Surrogate-model predictions

crystal, symmetry, case, theory, migration barrier [eV]
Al1 N1, "P63mc, hexagonal", "Ta_{i} migration, wurtzite, charge state +3", estimated r2SCAN, 1.75
Al2 O3, "C2/m, monoclinic", "Ru_{i} migration, θ-phase, charge state +2", ML-predicted HSE06, 1.28
O2 Sn1, "P42/mnm, tetragonal", "Cr_{i} migration, rutile, charge state +6", surrogate HSE06, 1.06
Se1 Zn1, "F-43m, cubic", "Co_{i} migration, zinc-blende, charge state 0", surrogate r2SCAN, 0.29